Rough figures, taken from calculations and perturbed at random

1. Al2O3 (space group R-3c), Ag migration by the interstitial mechanism, corundum, charge +2, unpaired electrons: 1: approximate HSE06 migration barrier in all three dimensions 2.09 eV
2. boron nitride (space group P6₃/mmc, No. 194), interstitial Fe diffusion, hexagonal, charge state 0, unpaired electrons: 2: approximate r2SCAN E_mig within the (0 0 1) plane 0.78 eV
3. beta-Si3N4 (space group P63/m), C on Si's site next to O on N's site: approximate HSE06 (remark: the host may rearrange around O_N(-1)) binding energy of the complex for C_Si[-] + O_N[-] ⇌ (C_Si–O_N)[2-] (positive means attraction) 2.5 eV
4. cubic Sc2O3 (space group Ia-3), N on O's site next to a vacancy of Sc: approximate HSE06 binding energy of the complex for N_O[2+] + V_Sc[0] ⇌ (N_O–V_Sc)[2+] (positive means attraction) 5.69 eV
5. baddeleyite-type hafnia, In_Hf–Nb_Hf: approximate HSE06 transition level ε(-/2-) measured from the VBM 5.29 eV
6. zirconium dioxide (space group P2₁/c, No. 14), interstitial Li diffusion, monoclinic, charge state +1: approximate HSE06 E_mig within the (1 0 0) plane 0.76 eV
7. cubic zinc telluride, Cl_Te–V_Zn: approximate HSE06 binding energy of the complex for neutral defects (positive means attraction) 2.72 eV
8. 4H-silicon carbide (space group P6₃mc, No. 186), P_Si–Fᵢ: approximate HSE06 binding energy of the complex for P_Si[+] + Fᵢ[-] ⇌ (P_Si–Fᵢ)[0] (positive means attraction) 0.71 eV
9. HZO (space group Pc, No. 7), N_O–Si_Hf, chemically ordered alloy: approximate HSE06 transition level ε(2+/-) measured from the VBM 2.06 eV
10. β-gallium(III) oxide (space group C2/m, No. 12), S_O–V_O: approximate HSE06 binding energy of the complex for S_O[0] + V_O[0] ⇌ (S_O–V_O)[0] (positive means attraction) -0.09 eV
11. germania (space group P3₁21, No. 152), interstitial H diffusion, α-quartz, charge state +1: approximate r2SCAN migration barrier in all three dimensions 0.74 eV
12. zinc-blende InP (space group F-43m), Be on In's site next to a vacancy of In: approximate HSE06 (remark: Be_In–v_In(0) can rearrange into a lower defect; the host may rearrange around Be_In–v_In(0); Be_In–v_In can rearrange into a lower defect) transition level ε(0/3-) measured from the VBM 1.21 eV
13. gallium(III) nitride (space group P6₃mc, No. 186), interstitial Ge diffusion, wurtzite, charge state +2: approximate HSE06 E_mig within the (0 0 1) plane 1.21 eV
14. zinc-blende GaAs (space group F-43m), B on Ga's site next to O on As's site: approximate HSE06 transition level ε(+/-) measured from the VBM 0.66 eV
15. zincblende GeSi, P_Ge–V_Ge, chemically ordered alloy: approximate HSE06 (remark: P_Ge–v_Ge(+1) can rearrange into a lower defect; P_Ge–v_Ge can rearrange into a lower defect; v_Ge(0) can rearrange into a lower defect) binding energy of the complex for E_F at the VBM (positive means attraction) 0.2 eV
16. wurtzite aluminum nitride (space group P6₃mc, No. 186), Y_Al–V_N: approximate HSE06 transition level ε(2+/+) measured from the VBM 1.35 eV
17. alpha-quartz silicon dioxide, P_Si–P_Si: approximate HSE06 (remark: the host may rearrange around P_Si–P_Si(0)) binding energy of the complex for neutral defects (positive means attraction) 3.13 eV
18. diamond cubic silicon (space group Fd-3m, No. 227), Au_Si–C_Si: approximate HSE06 binding energy of the complex for Au_Si[+] + C_Si[0] ⇌ (Au_Si–C_Si)[+] (positive means attraction) 0.49 eV
19. rhombohedral LAO (space group R-3c, No. 167), Hf_Al–Si_Al: approximate HSE06 binding energy of the complex for neutral defects (positive means attraction) -0.14 eV
20. 2H-MoS2 (space group P63/mmc), N on S's site next to a vacancy of S: approximate HSE06 binding energy of the complex for N_S[0] + V_S[0] ⇌ (N_S–V_S)[0] (positive means attraction) 1.34 eV
21. hafnon (hafnium orthosilicate), Al_Si–V_O: approximate HSE06 binding energy of the complex for Al_Si[-] + V_O[2-] ⇌ (Al_Si–V_O)[3-] (positive means attraction) -1.45 eV